These calculated values have been blurred a little, so none is exact

approximate HSE run on diamond cubic Si (Fd-3m), Zn on Si's site next to Zn on Si's site finished: binding energy (positive if they attract) (Zn_Si(0) + Zn_Si(0) → Zn_Si–Zn_Si(0)) = 1.76 eV
approximate HSE run on beta-Si3N4 (P63/m), Al on Si's site next to Hf on Si's site finished: binding energy (positive if they attract) (Fermi level at the valence band's top) = 0.33 eV
approximate HSE run on monoclinic ZrO2, defect pair of O-site C and Zr-site Ti finished: binding energy (positive if they attract) (between neutral defects) = 1.21 eV
approximate HSE run on monoclinic HfZrO4 (hafnium zirconium oxide) (Pc), defect pair of Zr-site La and an O monovacancy, compositionally ordered alloy finished: binding energy (positive if they attract) (La_Zr(-1) + v_O(+1) → La_Zr–v_O(0)) = 1.27 eV
approximate HSE run on wurtzite GaN (P63mc), O on N's site next to a vacancy of N finished: binding energy (positive if they attract) (between neutral defects) = 0.49 eV
approximate HSE run on monoclinic HfO2 (P21/c), Sr on Hf's site next to interstitial H (remark: the host may rearrange around Sr_Hf–H_i(+2); a lower state of Sr_Hf–H_i(+2) may be missing; the host may rearrange around Sr_Hf(+2)) finished: binding energy (positive if they attract) (Fermi level at the host's own trapped hole's level) = -0.06 eV
approximate HSE run on zinc-blende GaAs (F-43m), defect pair of Ga-site B and As-site O (remark: B_Ga–O_As(-3) has rearranged away from the named sites; the host may rearrange around O_As(-1)) finished: binding energy (positive if they attract) (B_Ga(0) + O_As(-1) + 2 e⁻ → B_Ga–O_As(-3)) = 1.02 eV
approximate HSE run on monoclinic InGaZnO4 (indium gallium zinc oxide) (P2/m), defect pair of a Zn monovacancy and H at an interstitial site, compositionally ordered alloy (remark: the host may rearrange around v_Zn(0)) finished: binding energy (positive if they attract) (between neutral defects) = 3.45 eV
approximate HSE run on h-BN, defect pair of B-site Mg and antisite N on the B sublattice (remark: Mg_B–N_B(-2) has rearranged away from the named sites; some electrons of Mg_B–N_B(-2) may be the host's own; the host may rearrange around Mg_B–N_B(-2); the host may rearrange around N_B(-1)) finished: binding energy (positive if they attract) (Mg_B(-1) + N_B(-1) → Mg_B–N_B(-2)) = 0.6 eV
approximate HSE run on 3C-SiC (F-43m), interstitial H next to interstitial H finished: binding energy (positive if they attract) (H_i(+1) + H_i(+1) → H_i–H_i(+2)) = -0.61 eV
approximate HSE run on 2H-AlN, defect pair of Al-site Si and a N interstitial finished: binding energy (positive if they attract) (between neutral defects) = 3.93 eV
approximate HSE run on zinc-blende SiGe (F-43m), germanium–silicon divacancy, compositionally ordered alloy (remark: v_Ge–v_Si can rearrange into a lower defect; v_Ge(0) can rearrange into a lower defect) finished: binding energy (positive if they attract) (v_Ge(0) + v_Si(-1) → v_Ge–v_Si(-1)) = 2.02 eV
approximate HSE run on alpha-Al2O3, defect pair of Al-site Ga and an O interstitial finished: binding energy (positive if they attract) (Ga_Al(0) + O_i(0) → Ga_Al–O_i(0)) = 0.06 eV